{"formula": "monoclinic SI2O6", "sg": "C2/c", "case": "substitutional Se impurity at the O site", "xc": "ML-HSE06 hybrid DFT", "remark": "further charges may be stable", "E(0/-) - E_VBM [eV]": 2.13}
{"formula": "monoclinic RbBiSnS4", "sg": "P2_1/c", "xc": "ML-r2SCAN meta-GGA", "incompressibility [GPa]": 24.3}
{"formula": "cubic Pb2ScTaO6", "sg": "Fm-3m", "xc": "ML-r2SCAN meta-GGA", "low-frequency dielectric constant": 180}
{"formula": "amorphous Al65Si35 oxynitride with 30% N", "xc": "ML-r2SCAN meta-GGA", "remark": "a learned potential made the glass", "estimated band gap (tail states included) [eV]": 3.38}
{"formula": "amorphous (Te0.56Ge0.44)O2", "xc": "ML-r2SCAN+rVV10", "remark": "a learned potential made the glass", "Young's modulus (Y) [GPa]": 50.0}
{"formula": "triclinic Ba3Li6NpSc2Bi2O17", "sg": "P-1", "xc": "ML-HSE06 hybrid DFT", "estimated bandgap energy [eV]": 2.73}
{"formula": "BaMn2", "sg": "P6/mmm", "case": "(20-21) surface", "xc": "ML-r2SCAN+rVV10", "WF [eV]": 2.60}
{"formula": "PbHfSi2O7", "sg": "C2", "xc": "ML-r2SCAN meta-GGA", "incompressibility [GPa]": 147}